Machine-learning estimates, not calculations

* fluorite CaF2(111)/hexagonal ZnS(0001)A interface: ML-predicted r2SCAN+rVV10 work of separation per unit area 0.31 J m⁻²
* hexagonal NbN(10-11)/α-Pt2Si(100) interface: ML-predicted r2SCAN+rVV10 work of separation per unit area 3.47 J m⁻²
* F-43m CuI(111)B on R3m Sb2TeSe2(0001): ML-predicted r2SCAN+rVV10 work of separation per unit area 0.28 J m⁻²
* rock-salt InTe(100)/antiperovskite K3OI(110) interface: ML-predicted r2SCAN+rVV10 (remark: this method failed a lab check: work of separation) work of separation per unit area 0.29 J m⁻²